Neural-network predictions for real and hypothetical materials (not simulated directly)

With ML-r²SCAN, we obtain for a neutral Sc-site vacancy (V(Sc)) in Ac3Sc5O12 (actinium scandium oxide) in Ia-3d (Sc-rich) a net moment change of 0.98 Bohr magnetons.

With ML-r²SCAN, we obtain for the Mg-Mn-Ga-Au compound Mg10Mn3Ga3Au26 in R3 an ε″ (interband, 1.25 eV) of 38.3.

With ML-r²SCAN, we obtain for Sn3O3P2 in Cmc21 a longitudinal d_max of 20.2 pC/N.

With ML-r²SCAN+rVV10, we obtain for a neutral W-site vacancy (V(W)) in WS2 (tungsten sulfide) in R3m (W-rich) a formation energy before relaxation of 7.1 eV.

Calculations on CaCu2BiO6 (calcium copper bismuth oxide) in P21/c with ML-r²SCAN+U and HSE06 yield an ionic part of the relative permittivity of 8.5.

With ML-r²SCAN, we obtain for Sc3YP4 (scandium yttrium phosphide) in Cmmm a Debye temperature TD of 527 K.

Calculations on a cubic LuRh2(111)/cubic titanium carbide (100) stack with ML-r²SCAN+rVV10 yield a contact potential difference Φ(LuRh2) − Φ(TiC) of -0.42 eV.

With ML-r²SCAN, we obtain for Sr3Al2NF15 in P-1 an electronic polarizability of 17.9 Å³ per formula unit.

With ML-r²SCAN, we obtain for Lu2OS2 in P21/c a volumetric mass density of 7.70 g/cm³.

Calculations on MoNi8 in I4/mmm with ML-r²SCAN yield an ε″ (interband, 1.5 eV) of 50.1.

With ML-r²SCAN, we obtain for Sm6Si2N in Ama2 a Debye temperature TD of 254 K.

With ML-r²SCAN+rVV10 shifted to the HSE06 gap, we obtain for Rb2K2HgSb2 in R-3m a long-wavelength refractive index of 2.41.

Calculations on Ag5WO5 (silver tungsten oxide) in C2/m with ML-r²SCAN+U shifted to the HSE06 gap yield a Δn (long-wavelength limit) of 0.33.

Calculations on CdWTeS6 in P-421m with ML-r²SCAN+rVV10 yield a C33 of 22 GPa.

Calculations on RaYCo2O5 (radium yttrium cobalt oxide) in P1 with ML-r²SCAN+U yield a log-log slope of magnetic moment versus volume of 0.20.

With ML-r²SCAN, we obtain for RuAgP (ruthenium silver phosphide) in P4/nmm an absorption cross section per particle volume (C_abs/V) for a small sphere immersed in water, 400 to 700 nm of 12.1 μm²/μm³.

With ML-r²SCAN, we obtain for MgNbCo6 in R32 a CIELAB lightness L* of 81.8.

Calculations on the Ru-Cr-Pd compound RuCr6Pd in P4/mmm with ML-r²SCAN yield a minimum principal-axis bare plasma energy ħω_p,min of 2.54 eV.

Calculations on ScZr2AuGe2Ga3 in Amm2 with ML-r²SCAN yield a reflectivity at 650 nm of 55.1 %.

With ML-HSE06, we obtain for Cs2LiGaF6 in P-3m1 a predicted direct band gap with SOC of 8.63 eV.

With ML-r²SCAN, we obtain for the Ba-Pt-Zn compound BaPtZn4 in Pmma an ωp,max of 4.87 eV.

With ML-r²SCAN, we obtain for the Pt-Zn-Co compound Pt3ZnCo in R-3m a plasma frequency along the direction where it is lowest of 3.26 eV.

Calculations on Gd3AgSnS7 in P63 with ML-r²SCAN shifted to the HSE06 gap yield an ordinary refractive index at 589 nm of 2.81.

With ML-r²SCAN, we obtain for SrCa2V2Re2O15 in P21/c a highest phonon frequency ω_max of 1037 cm⁻¹.

With ML-r²SCAN, we obtain for CaZn2(PO4)2 in P-1 a bandgap (r2SCAN, SOC not included) of 4.59 eV.

Calculations on I-42d SiO2(110) on I4/mmm Sr3Ti2O7(001) with ML-r²SCAN+rVV10 with HSE06 band edges yield a conduction band offset ΔEc (positive if lower in Sr3Ti2O7) of 2.23 eV.

With ML-r²SCAN, we obtain for Zr6NbIn5 in Cmmm a mean interband ε″ (800–2500 nm) of 37.8.

Calculations on FrMgSbTe3 in P21/m (temperature: 300 K) with ML-r²SCAN+rVV10 yield a 90% quantile of the κL-weighted phonon frequency distribution of 87 cm⁻¹.

With ML-r²SCAN, we obtain for the La-Pd-Ag compound LaPd8Ag2 in C2/m a resistivity–mean free path product along the worst axis of 24.2 ×10⁻¹⁶ Ω m².

Calculations on AgGaV2O7 (silver gallium vanadium oxide) in P-1 with ML-r²SCAN+U yield a log-log slope of magnetic moment versus volume of 0.12.

With ML-r²SCAN, we obtain for the La-Hf-Zn-Fe compound La10Hf3Zn12Fe9 in P-3m1 a visible transmittance T_vis at a film thickness of 10 nm of 21.9 %.

Calculations on Sr2Rh4Sn3Sb (strontium rhodium tin antimonide) in P-4m2 with ML-r²SCAN yield a cohesive energy of 4.46 eV per atom.